# Output of a DFT surrogate for known or invented materials

With ML-r2SCAN+rVV10, we obtain for ClCu₄SeTe₂ (I4̄2m) a Young's modulus of elasticity of 36.7 GPa. Calculations on NbPdTa (P3m1) with ML-r²SCAN yield a Young's modulus of elasticity of 175 GPa. Calculations on AlCThTi (P3̄m1) with ML-r²SCAN yield a Young's modulus of elasticity of 161 GPa. With ML-r²SCAN, we obtain for K₃Sc₂Te₄ (Pnnm) a Young's modulus of elasticity of 30.3 GPa. Calculations on Sr₂Cr₂F₁₀·H₂O (Cmce) with ML-r2SCAN+U yield a Young's modulus of elasticity of 72 GPa. With ML-r²SCAN, we obtain for Sr2Ni2Ag (Immm) a Young's modulus of elasticity of 59 GPa. Calculations on KLiY2O4 (Cmcm) with ML-r2SCAN+rVV10 yield a Young's modulus of elasticity of 150 GPa. Calculations on Co₂Mn₆Ni₃Pd₅ (Cm) with ML-r²SCAN yield a Young's modulus of elasticity of 176 GPa. Calculations on Mg₃S₄Sc₄Se₄ (C2/m) with ML-r²SCAN yield a Young's modulus of elasticity of 123 GPa. With ML-r2SCAN+rVV10, we obtain for Te₇Tl₅ (R3m) a Young's modulus of elasticity of 23.4 GPa. Calculations on Ag₂CeIn (P2₁/c) with ML-r²SCAN yield a Young's modulus of elasticity of 60 GPa. With ML-r²SCAN, we obtain for Al₂Ca₂PuS₅ (C2/m) a Young's modulus of elasticity of 86 GPa.